A fitted model's guesses for real and hypothetical materials (not first-principles results).

With ML-r2SCAN+rVV10, we obtain for Si0.67Nb0.33O2.165 glass (remark: a learned potential made the glass) a density ρ of 2.86 g/cm³.